Source of all values: a machine-learned model estimating the named method's output, not calculations or measurements. Some random noise has been added.

ML-predicted r2SCAN segregation energy (energy change on moving the dopant from inside the semiconductor to its most stable interface site) for Ga at a site normally held by Ge at the Ge(001) face beneath a layer of Ca5Si3 (relaxed from COD 1525743) (remark: an idealized interface): -0.73 eV.
Next is an interface holding H at 11.5 atoms per nm² between Na(110) and CrB-type TaB(111) (remark: this method has passed no lab check, and failed one on pairs that react), where ML-predicted r2SCAN+rVV10 puts the relaxed film-substrate work of separation at 1.37 J/m².
The entry for one Sc atom in place of a host Ce atom adjacent to As substituting for O in CeO2 records the ML-predicted HSE06 defect-pair binding energy (all species neutral, positive for attraction) as about 2.5 eV.
Note on the Al(111)/Li2O(111) (antifluorite structure) interface with 3.2 B atoms per square nanometre (remark: not checked against measurements): relaxed work of separation (impurity left on the energetically preferred surface) with ML-predicted r2SCAN is 0.84 J/m².
According to ML-predicted r2SCAN+rVV10, the relaxed separation work for Mo(110) on Pd-ended delafossite-type PdCoO2(0001) with Cl at 13.1 atoms per nm² between them (remark: this method has passed no lab check, and failed one on pairs that react) equals 2.4 J/m2.
In the case of Hf occupying one Ge site adjacent to an interstitial Na atom in SiGe, the complex binding energy (sum of the two neutral formation energies minus that of the neutral pair) from ML-predicted HSE06 is 0.78 eV.
The ML-predicted r2SCAN data give the segregation energy (dopant energy at the best interface site minus that inside the semiconductor) for amorphous La2O3 on Ge(001) with one Zn atom in place of a host Ge atom at the interface (remark: an idealized interface; a learned potential made the glass) as -0.53 eV.
As for germanium containing the Cu_i defect attached to the vacancy-centred Si2V cluster (remark: all defects neutral), the stepwise interstitial binding energy with ML-predicted HSE06 comes out at 4.0 eV.
The ML-predicted r2SCAN number for the segregation energy of an interface between ZrSi2 (C49) and Ge(110) containing the Be_Ge substitutional defect (remark: an idealized interface) is about -0.9 eV.
If ML-predicted r2SCAN+rVV10 is used for the Ag(111)/delafossite-type PtCoO2(01-12) boundary decorated with a sheet density of 2.3e14 B atoms per cm² (remark: this method has passed no lab check, and failed one on pairs that react), the resulting work of adhesion (energy per area to part the interface into relaxed surfaces, leaving the impurity where the energy is lower) is 1.12 J/m2.
Applied to one Al atom in an interstitial position with an extra Ru atom between lattice sites as its nearest neighbour in ZrSiO4, ML-predicted HSE06 gives the pair binding strength (energy by which the neutral pair lies below its separate neutral constituents) as -0.77 eV.
